{"formula": "amorphous Sn94Y6 oxide", "xc": "ML-r²SCAN+rVV10", "remark": "a learned potential made the glass", "dens. [g/cc]": 6.50}